None of the values below was calculated or measured; each is a machine-learned estimate of what the named method would yield. Some random noise has been added.

The ML-estimated r2SCAN result for the energy of segregation (dopant at the optimal interface site minus dopant in the semiconductor) of an interface between Hf3Si2 and Ge(111) containing an interstitial Sc atom (remark: an idealized interface) is -2.68 eV.
As for the S interstitial placed at the Er5Si3 (Mn5Si3 type)-on-Si(001) interface (remark: an idealized interface), the segregation energy per dopant atom with ML-estimated r2SCAN comes out at -6.3 eV.
For the neutral complex binding energy of the Nb-on-Ga substitution paired with a single Nb atom replacing Ga at nearest-neighbour distance in β-Ga2O3, ML-estimated HSE06 yields -0.6 eV.
If you need the neutral-state binding energy for Fe at an interstitial site immediately neighbouring one Cr atom in place of a host Al atom in AlN (P63mc), ML-estimated HSE06 gives 0.71 eV.
In the ML-estimated HSE06 description of S at an interstitial site and an interstitial Ag atom in adjacent positions in the SiGe lattice, the defect binding energy (pair and separate parts all uncharged, positive means bound) is about 0.56 eV.
In the ML-estimated r2SCAN description of Ga2O3(100) (β-gallia structure) covered first with N impurities at 1.0e15 cm⁻² and then with Zn(0001) (remark: not checked against measurements), the relaxed adhesion energy (work per area to split the interface, minimized over which surface keeps the impurity) is 0.12 J/m2.
Result for a defect pair in SrTiO3 (I4/mcm) with a single Sc interstitial next to the Fe interstitial, ML-estimated HSE06 level, neutral-state binding energy: about 0.7 eV.
ML-estimated HSE06 binding energy (drop in energy from two distant neutral defects to one neutral pair) for a single Na interstitial and a single Ga atom replacing Si side by side in Si (Fd-3m): 1.8 eV.
For a layer of Mg(0001) on a substrate of B-ended VB2(0001) (aluminium diboride structure) with 2.0 atoms of H per square nanometre sandwiched between them (remark: this method has passed no lab check, and failed one on pairs that react), we find the ML-estimated r2SCAN+rVV10 relaxed work of separation to be 2.67 J/m2.
The ML-estimated HSE06 defect-pair binding energy for the nearest-neighbour pair of one Be atom in place of a host Si atom and one Pd atom in place of a host Si atom in SiGe (remark: all defects neutral) is 0.4 eV.
The dopant segregation energy that ML-estimated r2SCAN assigns to one Sn atom in place of a host Ge atom at the interface between In and Ge(110) (remark: an idealized interface) is -0.3 eV.
Question: For Sb on Si(001) with Zn at a site normally held by Si at the interface (remark: an idealized interface), what is the dopant segregation energy (positive if the dopant prefers the semiconductor interior to every interface site) in ML-estimated r2SCAN? Answer: about -1.57 eV.
